Learned estimates of DFT results for known or invented materials (not first-principles results):

Calculations on Li$_2$CrO$_2$F (#164) with ML-r²SCAN+U shifted to the HSE06 gap yield a long-wavelength refractive index of 1.84.
With ML-r²SCAN shifted to the HSE06 gap, we obtain for BeZnSi$_2$Sb$_4$ (#82) a long-wavelength refractive index of 3.51.
Calculations on AlVAsO6 (P42nm) with ML-r²SCAN+U shifted to the HSE06 gap yield a long-wavelength refractive index of 2.17.
Calculations on Rb$_2$Mn$_3$Te$_4$ (#72) with ML-r²SCAN+rVV10 shifted to the HSE06 gap yield a long-wavelength refractive index of 2.32.
With ML-r²SCAN shifted to the HSE06 gap, we obtain for Ag4GeP4PbO14 (Pmn21) a long-wavelength refractive index of 1.81.
With ML-r²SCAN shifted to the HSE06 gap, we obtain for Si$_3$Fe$_2$O$_4$Br$_2$ (#139) a long-wavelength refractive index of 1.96.
With ML-r²SCAN+U shifted to the HSE06 gap, we obtain for NaCoO$_2$ (sodium cobalt oxide) (#64) a long-wavelength refractive index of 2.09.
With ML-r²SCAN+rVV10 shifted to the HSE06 gap, we obtain for CaSiAs2 (C2/c) a long-wavelength refractive index of 3.11.
Calculations on Ag$_3$InS$_3$ (#148) with ML-r²SCAN+rVV10 shifted to the HSE06 gap yield a long-wavelength refractive index of 2.87.
Calculations on BiInMo$_2$O$_8$ (#15) with ML-r²SCAN shifted to the HSE06 gap yield a long-wavelength refractive index of 2.53.
With ML-r²SCAN+U shifted to the HSE06 gap, we obtain for KNiYF6 (Imma) a long-wavelength refractive index of 1.437.
Calculations on Ce3InMnS7 (I41/a) with ML-r²SCAN shifted to the HSE06 gap yield a long-wavelength refractive index of 2.39.